Machine-learning estimates for possibly hypothetical materials (not simulated directly)

Formula; Space group; Functional; Result
monoclinic Fe₂CrS₃; P2₁/m; ML-r²SCAN+rVV10; electronic density of states at the Fermi level N(EF) 0.216 per eV per atom
NaPtTaO5; P21/c; ML-DFT-r2SCAN; below-gap reflectance 0.154